# A fitted model's guesses for real and hypothetical materials (not first-principles results)

According to ML-r²SCAN+rVV10, without spin-orbit coupling, averaged at 300 K, over all directions, C10H4N2S6 (P4/ncc) has an average hole effective mass of 5 m_0.
At the ML-r²SCAN+rVV10 level, CsKNa6AgBi3 (Pc) shows an effective mass of holes of 0.9 m_0.
At the ML-r²SCAN+rVV10 level, Dy2H2ICl3 (P3m1) shows an effective mass of holes of 1.4 m_0.
At the ML-DFT-r2SCAN level, Ga7AlSe20 (Cm) shows an effective mass of holes of 1.8 m_0.